ML-r²SCAN with hybrid band edges gives the a-Al0.9Ta0.1O1.6–Ge interface (remark: a learned potential made the glass; this method failed a lab check) an E_c(insulator) - E_c(semiconductor) of 2.84 eV.